ML-r²SCAN and HSE06 predicts that Li3V4O12 [P1] has a frequency of the highest polar LO mode of 1059 cm^-1.

ML-r²SCAN and r²SCAN+rVV10 gives Bi4(P2S6)3 [C2] a frequency of the highest polar LO mode of 636 cm^-1.

ML-r²SCAN+rVV10 and r²SCAN predicts that Ag2MnGeS4 [I-42m] has a frequency of the highest polar LO mode of 393 cm^-1.

ML-r²SCAN predicts that Pr(HF)(BF4)2F [P2_1/m] has a frequency of the highest polar LO mode of 3309 cm^-1.

ML-r²SCAN+rVV10 and r²SCAN predicts that Li12H22YO14 [C2] has a frequency of the highest polar LO mode of 3594 cm^-1.

ML-r²SCAN predicts that BaCu4O5 [Pmma] has a frequency of the highest polar LO mode of 651 cm^-1.

ML-r²SCAN+rVV10 and r²SCAN gives K2LiYBr6 [Fm-3m] a frequency of the highest polar LO mode of 290 cm^-1.

ML-r²SCAN predicts that ferroelectric KDP (KH2PO4) has a frequency of the highest polar LO mode of 2815 cm^-1.

ML-r²SCAN predicts that Ra2SrCr3O12 [P2_1/c] has a frequency of the highest polar LO mode of 1020 cm^-1.

ML-r²SCAN and r²SCAN+rVV10 predicts that NaCd2GaTe4 [Pmn2_1] has a frequency of the highest polar LO mode of 222 cm^-1.

ML-r²SCAN+U and HSE06 predicts that SrYMo2O8 [I-4] has a frequency of the highest polar LO mode of 881 cm^-1.

ML-r²SCAN predicts that Sr3UO6 [R-3] has a frequency of the highest polar LO mode of 661 cm^-1.

ML-r²SCAN predicts that Ca4PdO6 [R-3c] has a frequency of the highest polar LO mode of 629 cm^-1.

ML-r²SCAN and HSE06 gives AgCd2(PO4)2 [P-1] a frequency of the highest polar LO mode of 1180 cm^-1.

ML-r²SCAN gives Mg2Nb2O7 [C2/c] a frequency of the highest polar LO mode of 970 cm^-1.

ML-r²SCAN predicts that MgAl2Zn2Se6 [P-1] has a frequency of the highest polar LO mode of 416 cm^-1.

ML-r²SCAN gives LiH2C5S4 [P-1] a frequency of the highest polar LO mode of 2681 cm^-1.

ML-r²SCAN+rVV10 and r²SCAN predicts that Sr4Y4Ag4Te8Se3S [P-1] has a frequency of the highest polar LO mode of 258 cm^-1.

ML-r²SCAN gives K2MoO4 [Fd-3m] a frequency of the highest polar LO mode of 898 cm^-1.

ML-r²SCAN gives MnSiN2 [Pna2_1] a frequency of the highest polar LO mode of 1004 cm^-1.

ML-r²SCAN gives Zr4BeFe3As8 [Pm] a frequency of the highest polar LO mode of 444 cm^-1.

ML-r²SCAN+rVV10 and r²SCAN predicts that BaSr6CaTe8 [C2/m] has a frequency of the highest polar LO mode of 178 cm^-1.

ML-r²SCAN gives MgTiN2 [Pna21] a frequency of the highest polar LO mode of 843 cm^-1.

ML-r²SCAN+rVV10 and r²SCAN predicts that MgInAlS4 [I-4] has a frequency of the highest polar LO mode of 485 cm^-1.

ML-r²SCAN and r²SCAN+rVV10 predicts that Li2WSe4 [I-42m] has a frequency of the highest polar LO mode of 410 cm^-1.

ML-r²SCAN predicts that LaY2Sc3N6 [R-3m] has a frequency of the highest polar LO mode of 606 cm^-1.

ML-r²SCAN gives Sr2BiNbO6 [C2/m] a frequency of the highest polar LO mode of 704 cm^-1.

ML-r²SCAN+U and HSE06 gives Co2(NbO3)F2 [Pnma] a frequency of the highest polar LO mode of 817 cm^-1.

ML-r²SCAN gives CaBiS(PS4) [P-1] a frequency of the highest polar LO mode of 605 cm^-1.

ML-r²SCAN+U and PBEsol+U gives Rb2ScCd3InO7 [P21/c] a frequency of the highest polar LO mode of 589 cm^-1.

ML-r²SCAN+U and HSE06 gives Ca5ZnSi6O18 [P-1] a frequency of the highest polar LO mode of 1154 cm^-1.

ML-r²SCAN predicts that WTe8Se7O32 [P1] has a frequency of the highest polar LO mode of 879 cm^-1.